Machine-learning estimates, not calculations

Task: estimate the surrogate HSE06 result for Zn_Si-F_C in 4H-SiC [P63mc, No. 186].
Answer: binding energy (positive if they attract) (F_C(+3) + Zn_Si(-2) → F_C–Zn_Si(+1)) 4.16 eV

Task: estimate the estimated HSE06 result for V_Se-Lu_W in 2H-WSe2.
Answer: binding energy (positive if they attract) (Lu_W(-2) + v_Se(0) → Lu_W–v_Se(-2)) 0.66 eV